Estimates, from a fitted model

Each compound, then its ML-estimated transverse sound speed [km/s]
Zn0.4Fe0.6 = 2.59
Al2Ni3Pd3O12 = 3.68
RuNbBi = 2.25
Zr2AlN = 4.15
Cu2Al0.12Ge0.88Te3 = 1.88
LuNi0.95Co0.05Sb = 2.58
Zn1.8Cd0.2Ge0.79Sn0.2Sb0.01 = 2.27
Mg2Mo3Au4F34 = 1.55